# Neural-network predictions (not simulated directly)

a-HfO₂ with a V₃Bi overlayer
functional: ML-DFT (r2SCAN)
remark: a learned potential made the glass; this method failed a lab check
Φ_m,eff: 3.96 eV

a-Al₂O₃ with an InMg overlayer, with 4.5 O/nm² at the interface
functional: ML-DFT (r2SCAN)
remark: a learned potential made the glass; this method failed a lab check
Φ_m,eff: 3.87 eV

a-Al₂O₃ with an AgTc overlayer
functional: ML-DFT (r2SCAN)
remark: a learned potential made the glass; this method failed a lab check
Φ_m,eff: 4.04 eV

a-ZrO₂ with a crystalline SnRu overlayer
functional: ML-DFT (r2SCAN)
remark: a learned potential made the glass; this method failed a lab check
Φ_m,eff: 4.37 eV

a-HfSiO₄ with a crystalline NbAlN₂ overlayer
functional: ML-DFT (r2SCAN)
remark: a learned potential made the glass; this method failed a lab check
Φ_m,eff: 4.27 eV

a-Al₂O₃ with a crystalline TaCu overlayer, with 7 O/nm² at the interface
functional: ML-DFT (r2SCAN)
remark: a learned potential made the glass; this method failed a lab check
Φ_m,eff: 4.53 eV

a-HfSiO₄ with a largely disordered Hf₃Pd overlayer
functional: ML-DFT (r2SCAN)
remark: a learned potential made the glass; this method failed a lab check
Φ_m,eff: 3.88 eV

a-Al₂O₃ with a NbV overlayer, with 4.5 O/nm² at the interface
functional: ML-DFT (r2SCAN)
remark: a learned potential made the glass; this method failed a lab check
Φ_m,eff: 4.03 eV

a-ZrO₂ with a NbTa overlayer, with 7 O/nm² at the interface
functional: ML-DFT (r2SCAN)
remark: a learned potential made the glass; this method failed a lab check
Φ_m,eff: 4.04 eV

crystalline PtTa on amorphous ZrO2 with 4.5 O/nm² between them
functional: ML-DFT (r2SCAN)
remark: a learned potential made the glass; this method failed a lab check
Φ_m,eff: 4.35 eV

a-Al₂O₃ with a largely disordered HfPb overlayer, with 4.5 O/nm² at the interface
functional: ML-DFT (r2SCAN)
remark: a learned potential made the glass; this method failed a lab check
Φ_m,eff: 3.94 eV

In3Cu on amorphous Al2O3 with 7 O/nm² between them
functional: ML-DFT (r2SCAN)
remark: a learned potential made the glass; this method failed a lab check
Φ_m,eff: 5.05 eV

a-Al₂O₃ with a Mg₃Au overlayer, with 7 O/nm² at the interface
functional: ML-DFT (r2SCAN)
remark: a learned potential made the glass; this method failed a lab check
Φ_m,eff: 3.64 eV

a-ZrO₂ with a largely disordered cadmium overlayer
functional: ML-DFT (r2SCAN)
remark: a learned potential made the glass; this method failed a lab check
Φ_m,eff: 3.88 eV

La3Ni on amorphous HfSiO4
functional: ML-DFT (r2SCAN)
remark: a learned potential made the glass; this method failed a lab check
Φ_m,eff: 3.70 eV

crystalline Tc3Ru on amorphous Al2O3
functional: ML-DFT (r2SCAN)
remark: a learned potential made the glass; this method failed a lab check
Φ_m,eff: 4.55 eV